Learned estimates of DFT results for materials that may not exist:

According to ML-r2SCAN+rVV10 with HSE06 band edges, BeS(110) on SrO$_{2}$(001) has a valence band offset ΔE$_{v}$ (positive if lower in SrO$_{2}$) of -0.63 eV.
At the ML-r2SCAN+rVV10 with HSE06 band edges level, Ca$_{3}$VN$_{3}$(010) on KF(100) shows a valence band offset ΔE$_{v}$ (positive if lower in KF) of 6.23 eV.